Surrogate-model predictions

{"formula": "monoclinic ZrO2", "sg": "P21/c", "case": "interstitial F beside interstitial Cr", "xc": "estimated HSE06", "binding energy (attraction positive) for Cr_i(-1) + F_i(-1) → Cr_i–F_i(-2) [eV]": 0.09}
{"formula": "wurtzite AlN", "case": "Fe_Al-Hf_Al pair", "xc": "ML-HSE06", "binding energy at E_F = mid-gap [eV]": 0.27}
{"formula": "wurtzite GaN", "case": "niobium atom occupying a gallium site next to silicon substituting for nitrogen", "xc": "estimated HSE06", "binding energy with the Fermi level at the valence band's top [eV]": -0.97}
{"formula": "baddeleyite-type HfO2", "case": "pair made of an O-site vacancy and a vanadium interstitial defect", "xc": "estimated HSE06 hybrid DFT", "pair binding energy (V_O[−] + vanadium_i[−] -> (V_O-vanadium_i)[2−], positive means attraction) [eV]": 1.54}
{"formula": "α-Al2O3", "sg": "R-3c", "case": "substitutional Ca on the Al site directly beside the Ag_Al substitutional defect", "xc": "surrogate HSE06", "complex binding energy for total charge 0 [eV]": 0.87}
{"formula": "4H-SiC", "case": "O_C-Mn_i pair", "xc": "ML-predicted HSE06", "binding energy associated with O_C(+2) + Mn_i(+1) → O_C–Mn_i(+3) [eV]": -0.71}
{"formula": "β-Ga2O3", "case": "Ga monovacancy and interstitial Ni on neighbouring sites", "xc": "ML-estimated HSE06", "complex binding energy, v_Ga(-3) + Ni_i(+1) → v_Ga–Ni_i(-2) [eV]": 2.85}
{"formula": "diamond cubic Si", "sg": "Fd-3m", "case": "Cl atom at an interstitial site beside a C interstitial", "xc": "ML-estimated HSE06", "stabilization energy of the pair in C_i(-1) + Cl_i(+1) → C_i–Cl_i(0) [eV]": 2.15}